1. CaCr2F12 (No. 2): ML-r²SCAN+U+rVV10 shifted to the HSE06 gap photovoltaic efficiency limit of a 0.5 μm film from direct optical transitions 4 %